| formula | space group | theory | interband ε2 (1.5 eV) |
|---|---|---|---|
| CuIr5Se10O | F-43m | ML-r²SCAN+rVV10 | 5.90 |
| Sc3As2Se | Immm | ML-r²SCAN+rVV10 | 3.28 |
| Sr3Ta3Cu4Pd13Pt2 | P-62m | ML-DFT (r2SCAN) | 26.8 |
| Se2Ga3Sn3 | Pmmm | ML-DFT (r2SCAN) | 35.1 |
| Ba4MgCuAg | P42/m | ML-DFT (r2SCAN) | 13.1 |
| AlTaVIr | F-43m | ML-DFT (r2SCAN) | 13.3 |
| Y2InAu6 | C2/m | ML-DFT (r2SCAN) | 25.6 |
| YGa9Fe2Co4O2 | C2/m | ML-DFT (r2SCAN) | 24.1 |